Rough figures, taken from calculations and perturbed at random

approximate HSE06 run on alpha-Al2O3 (space group R-3c), C on O's site next to a vacancy of O (remark: the host may rearrange around C_O–v_O(+8); C_O–v_O(+8) may not be converged; C_O–v_O(+6) can rearrange into a lower defect; the host may rearrange around C_O–v_O(+6); C_O–v_O(+6) may not be converged) finished: transition level for +8/+6 relative to the VBM = 0.36 eV
approximate HSE06 run on wurtzite GaN (space group P63mc), Al_Ga-Ca_Ga complex finished: 0/-1 charge-state transition energy above the VBM = 0.6 eV
approximate r2SCAN run on HfO2 (space group P21/c), Ti_i(+2), monoclinic (remark: If the spin changes on the way, to 2 unpaired electrons, the barrier in r2SCAN could be as low as 2.66 eV; If the spin changes on the way, to 2 unpaired electrons, the barrier in HSE06 could be as low as 2.61 eV) finished: kinetic barrier to long-range diffusion (along [1 0 1]) = 2.63 eV
approximate r2SCAN run on ZrSiO4 (space group I41/amd), migration of interstitial In, zircon-type, charge +1 finished: kinetic barrier to long-range diffusion (along [0 0 1]) = 0.13 eV
approximate HSE06 run on 4H-SiC (space group P63mc), nearest-neighbor pair of the Si vacancy and B at a C site (remark: B_C–v_Si can rearrange into a lower defect; v_Si(-4) may not be converged; v_Si can rearrange into a lower defect) finished: binding energy for E_F pinned at the conduction band's bottom = -0.37 eV
approximate HSE06 run on sphalerite ZnTe, Al on Zn's site next to Cl on Te's site (remark: the host may rearrange around Al_Zn–Cl_Te(0); Al_Zn–Cl_Te can rearrange into a lower defect; the host may rearrange around Cl_Te(-1)) finished: pair binding energy (Al_Zn(+1) + Cl_Te(-1) → Al_Zn–Cl_Te(0)) = 0.44 eV
approximate HSE06 run on α-quartz SiO2, nearest-neighbor pair of Sn at a Si site and substitutional B on the Si sublattice finished: transition level above valence band (0/-1) = 2.13 eV
approximate HSE06 run on hafnon, HfSiO4, one Ti atom in place of a host Hf atom next to a single O vacancy finished: binding energy (positive if they attract) (Ti_Hf(0) + v_O(0) → Ti_Hf–v_O(0)) = 0.66 eV
approximate HSE06 run on HfZrO4 (space group Pc), Sr occupying one Hf site adjacent to the W_Hf substitutional defect, an ordered alloy (remark: some electrons of Sr_Hf–W_Hf(-5) may be the host's own; Sr_Hf–W_Hf(-5) may not be converged; some electrons of Sr_Hf–W_Hf(-6) may be the host's own; Sr_Hf–W_Hf(-6) may not be converged) finished: charge transition level (-5/-6) below the conduction band minimum = -0.29 eV
approximate HSE06 run on bixbyite Sc2O3, V_Sc defect and the H_i defect on neighbouring sites (remark: the host may rearrange around v_Sc–H_i(+1)) finished: ε(+1/0) referenced to the valence band edge = 1.48 eV
approximate HSE06 run on zinc-blende InP, substitutional Si on the In site and P at a site normally held by In side by side finished: binding energy evaluated at mid-gap = -0.12 eV
approximate HSE06 run on bixbyite In2O3, 1NN complex of Ga substituting for In with the Mo-on-In substitution finished: fixed-charge binding energy (q = +3) = 0.25 eV
approximate HSE06 run on β-Ga2O3 (space group C2/m), In on the Ga sublattice directly beside substitutional S on the O site (remark: In_Ga–S_O(+4) may not be converged; S_O(+4) may not be converged; the host may rearrange around S_O(+4)) finished: energy gain upon In_Ga(0) + S_O(+4) → In_Ga–S_O(+4) = -0.01 eV
approximate HSE06 run on Si2N2O (space group Cmc21), complex of F at an O site and a vacancy on the N site (remark: F_O–v_N can rearrange into a lower defect; v_N can rearrange into a lower defect) finished: pair binding energy for a Fermi level at the conduction band's bottom = -0.59 eV
approximate r2SCAN run on β-Si3N4, mobile interstitial Cr in charge state +1, unpaired electrons: 5 finished: migration enthalpy (along [0 0 1]) = 0.04 eV
approximate HSE06 run on monoclinic ZrO2, Ca on Zr's site next to Nb on Zr's site finished: transition level above valence band (-1/-2) = 4.15 eV
approximate r2SCAN run on TiO2 (space group P42/mnm), Si in interstitial configuration in the +4 charge state, rutile finished: migration barrier (along [0 0 1]) = 0.18 eV
approximate HSE06 run on rutile SnO2 (space group P42/mnm), Nb_Sn-Sb_Sn complex (remark: at or just beyond a band edge in HSE06) finished: location of ε(+1/0) above the valence band edge = 2.57 eV
approximate HSE06 run on B1 MgO, complex of N on the O sublattice and Sc occupying one Mg site at nearest-neighbour separation finished: complex binding energy, N_O(+1) + Sc_Mg(+1) → N_O–Sc_Mg(+2) = -0.47 eV
approximate HSE06 run on cubic Y2O3, complex of Zr substituting for Y and an O interstitial finished: pair binding energy (Zr_Y(+1) + O_i(-2) → Zr_Y–O_i(-1)) = 0.56 eV
approximate HSE06 run on w-AlN, one Y atom in place of a host Al atom paired with C occupying one N site at nearest-neighbour distance finished: ε(+3/0) referenced to the valence band edge = 1.07 eV
approximate HSE06 run on hexagonal La2O3, V_O-V_O complex finished: pair binding energy (v_O(-2) + v_O(-2) → v_O–v_O(-4)) = -0.01 eV
approximate HSE06 run on rhombohedral LaAlO3 (space group R-3c), vacancy of Al next to a vacancy of O (remark: the host may rearrange around v_Al–v_O(+3); the host may rearrange around v_Al(+2); a lower state of v_Al(+2) may be missing) finished: binding energy when E_F lies at the valence band's top = 1.12 eV
approximate HSE06 run on diamond cubic Si (space group Fd-3m), S on Si's site next to Sn on Si's site finished: CBM-referenced depth of ε(+2/+1) = 0.61 eV
approximate HSE06 run on h-BN (space group P63/mmc), hydrogen interstitial finished: transition level below conduction band (+1/-1) = 2.33 eV